Estimates, from a fitted model

For each compound: ML-estimated volume per atom V₀ [Å³]; ML-estimated Debye θ [kelvin]; ML-estimated elastic modulus E [GPa]
ErTe4Pd (P4/nbm, tetragonal): 28, 190, 59
Rb2ZnS2: 29, 201, 29.9
LaFe6ClO7: 12.9, 387, 115
Sr2CaPd3O6: 13.8, 360, 118
CsIrBr6: 33, 106, 14.4
SrH2C6SO4: 12.1, 303, 34.6
gallium(III) hydride (Fd-3m, cubic): 13.0, 258, 20.7
As2MnNiO9V: 12.1, 440, 117
CuH4Br2O2 (Pmna, orthorhombic): 13.8, 225, 25.6
I4/mmm Sr2Ni6P5: 15.4, 356, 133
SmP2ClO9: 14.1, 351, 61
Rb2YCoAs3O11: 15.7, 332, 68
Sc4H5Pt: 11.5, 451, 136
Fe3Te2H6N2Cl16: 21, 180, 18.1
Sb2Tl2P7HO24: 13.9, 345, 63
H5BBrC5NCl0.2F3.8: 12.6, 198, 10.5